Formula, Space group, Functional, Unscreened intraband plasma energy [eV]
CaAg₂Co, R3̄m, ML-DFT-r2SCAN, 3.5
La2Cu, Fm-3m, ML-DFT-r2SCAN, 4.3
Ag₃Au₄Ac₂, C2/m, ML-DFT-r2SCAN, 4.5
Y₁₈Sc₁₂Ni₁₀Rh₁₅Au₅, Cmm2, ML-DFT-r2SCAN, 2.7
Ba₅Y₅Zn₈Ag₂, P4/mmm, ML-DFT-r2SCAN, 3.1
CaPuZn₁₂Pd₂, P4/mmm, ML-DFT-r2SCAN, 3.6
InPt3, Pm-3m, ML-DFT-r2SCAN, 5.0
Mn₆NiCa, P4/mmm, ML-DFT-r2SCAN, 2.9
LaIr6GeSb3, P-6m2, ML-DFT-r2SCAN, 3.1
Ca₁₂Ni₆Ge, R3m, ML-DFT-r2SCAN, 1.8
Y₃AlZn₁₀Co₃Cu₂, Cmcm, ML-DFT-r2SCAN, 2.8
Na9La4Se3N4, P21/m, ML-DFT-r2SCAN, 1.7
ReFe₂, Fd3̄m, ML-DFT-r2SCAN, 3.7
Ti3Au2, P4/mmm, ML-DFT-r2SCAN, 3.9
Be₂Rh₅B₂Sb, P4/mbm, ML-DFT-r2SCAN, 3.2
Na₃PdAs₃, C2/m, ML-DFT-r2SCAN, 3.0
Mg₄GeC₂Sb, P6̄m2, ML-DFT-r2SCAN, 5.4
Ba₂Y₃ZnSb₄, Fmmm, ML-r2SCAN+rVV10, 2.1
Sc₂SrRh₄Li, P4/mmm, ML-DFT-r2SCAN, 5.3
Ti₅WC₅, C2/m, ML-DFT-r2SCAN, 3.6
Zr₄Si₄Fe, Fmmm, ML-DFT-r2SCAN, 2.2
Fe₆NiZn, P4/mmm, ML-DFT-r2SCAN, 5.9
ZrScBi4Pd18, Pm, ML-DFT-r2SCAN, 2.9
MgRh₂In₄, R3̄m, ML-DFT-r2SCAN, 5.4